Estimates for ideal, clean interfaces

Ti3AlC2 (0001) [P63/mmc]/Nb3Au (100) [Pm-3n] stack by estimated r2SCAN+rVV10 => ideal work of separation (W_sep) 4.3 J m⁻²
Nd (0001) [P63/mmc]/NiGe (001) [Pnma] stack by estimated r2SCAN+rVV10 => ideal work of separation (W_sep) 2.9 J m⁻²
MoB2 (01−12) with a Cd (0001) overlayer by estimated r2SCAN+rVV10 (remark: this method has passed no lab check, and failed one on pairs that react) => separation work 2.1 J m⁻²
Mg (10-10) [P63/mmc]/CaCl2 (010) [Pnnm] stack by estimated r2SCAN+rVV10 (remark: this method failed a lab check: work of separation) => ideal work of separation (W_sep) 0.3 J m⁻²
CdF2 (111) [Fm-3m]/SrTiO3 (100) [Pm-3m] stack by estimated r2SCAN+rVV10 => ideal work of separation (W_sep) 0.9 J m⁻²
TmTl (110) [Pm-3m]/AlGaN2 (010) [Pmc21] [wurtzite (10-10)] stack by estimated r2SCAN+rVV10 (remark: this method failed a lab check: work of separation) => ideal work of separation (W_sep) 2.5 J m⁻²
Pd (111) [Fm-3m]/IrSi (011) [Pnma] stack by estimated r2SCAN+rVV10 => ideal work of separation (W_sep) 3.7 J m⁻²
La2SiO5 (10-1) [P21/c]/Rb2TeCl6 (110) [Fm-3m] stack by estimated r2SCAN+rVV10 => ideal work of separation (W_sep) 0.3 J m⁻²
Nb3B4 (001) [Immm]/SrCN2 (01-12) [R-3m] stack by estimated r2SCAN+rVV10 (remark: this method failed a lab check: work of separation) => ideal work of separation (W_sep) 1.3 J m⁻²
Pt3Te4 (0001) [R-3m]/InAs (110) [F-43m] stack by estimated r2SCAN+rVV10 (remark: this method failed a lab check: work of separation) => ideal work of separation (W_sep) 0.4 J m⁻²
Mo2GaC (0001) [P63/mmc]/AlAs (111)A [F-43m] stack by estimated r2SCAN+rVV10 (remark: this method failed a lab check: work of separation) => ideal work of separation (W_sep) 2.8 J m⁻²
SrMoO4 (001) [I41/a]/Bi2TeO5 (100) [Aem2] stack by estimated r2SCAN+rVV10 => ideal work of separation (W_sep) 0.6 J m⁻²
ZrSi2 (010) [Cmcm]/Zr2Ni (101) [I4/mcm] stack by estimated r2SCAN+rVV10 => ideal work of separation (W_sep) 4.2 J m⁻²
CaS (100) [Fm-3m]/RbBr (100) [Fm-3m] stack by estimated r2SCAN+rVV10 => ideal work of separation (W_sep) 0.3 J m⁻²
Hf2S (0001) [P63/mmc]/CuGaO2 (11-20) [R-3m] stack by estimated r2SCAN+rVV10 (remark: this method failed a lab check: work of separation) => ideal work of separation (W_sep) 3.1 J m⁻²
P6222 NbGe2(10-10) on P63/mcm Hf5Ge3(10-10) by estimated r2SCAN+rVV10 => ideal work of separation (W_sep) 3.5 J m⁻²
LaNi2 (111) [Fd-3m]/ZrO2 (001) [P42/nmc] stack by estimated r2SCAN+rVV10 (remark: this method failed a lab check: work of separation) => ideal work of separation (W_sep) 1.6 J m⁻²
LaRhO3 (100) [Pnma]/Ba3As2O8 (01-12) [R-3m] stack by estimated r2SCAN+rVV10 => ideal work of separation (W_sep) 1.4 J m⁻²
Fd-3m MgCu2(111) on F-43m InP(111)B by estimated r2SCAN+rVV10 (remark: this method failed a lab check: work of separation) => ideal work of separation (W_sep) 2.2 J m⁻²
Ba3In2O6 (001) [I4/mmm]/MgH2 (100) [P42/mnm] stack by estimated r2SCAN+rVV10 => ideal work of separation (W_sep) 0.8 J m⁻²
ZrC (100) [Fm-3m]/SiTe2 (0001) [P-3m1] stack by estimated r2SCAN+rVV10 => ideal work of separation (W_sep) 0.9 J m⁻²
Fd-3m ScNi2(100) on P-3m1 SiTe2(0001) by estimated r2SCAN+rVV10 => ideal work of separation (W_sep) 2.6 J m⁻²
TiAl (101) [P4/mmm]/ZrOS (110) [P213] stack by estimated r2SCAN+rVV10 (remark: this method failed a lab check: work of separation) => ideal work of separation (W_sep) 1.7 J m⁻²
Sc5Ge3 (10-11) [P63/mcm]/Bi2Te3 (0001) [R-3m] stack by estimated r2SCAN+rVV10 (remark: this method failed a lab check: work of separation) => ideal work of separation (W_sep) 1.5 J m⁻²
La (0001) [P63/mmc]/ThS2 (001) [Pnma] stack by estimated r2SCAN+rVV10 (remark: this method failed a lab check: work of separation) => ideal work of separation (W_sep) 1.7 J m⁻²
I-42m Cu2CdSnTe4(101) on I41/amd ScVO4(100) by estimated r2SCAN+rVV10 => ideal work of separation (W_sep) 0.3 J m⁻²
Ti3O (0001) [P-31c]/Ni2Si (001) [Pnma] stack by estimated r2SCAN+rVV10 => ideal work of separation (W_sep) 4.9 J m⁻²
P-6m2 WC(11-20) on Pnma TiSi(210) by estimated r2SCAN+rVV10 => ideal work of separation (W_sep) 4 J m⁻²
Nb3Sn (111) [Pm-3n]/BaMg2As2 (0001) [P-3m1] stack by estimated r2SCAN+rVV10 (remark: this method failed a lab check: work of separation) => ideal work of separation (W_sep) 2.1 J m⁻²
Nb3B2 (100) [P4/mbm]/CrSi2 (10-10) [P6222] stack by estimated r2SCAN+rVV10 (remark: this method failed a lab check: work of separation) => ideal work of separation (W_sep) 5.5 J m⁻²
TiN (100) [Fm-3m]/LuMg (100) [Pm-3m] stack by estimated r2SCAN+rVV10 => ideal work of separation (W_sep) 1.9 J m⁻²
Sc5Ge3 (10-10) [P63/mcm]/Ti6Ge5 (011) [Ibam] stack by estimated r2SCAN+rVV10 => ideal work of separation (W_sep) 2.7 J m⁻²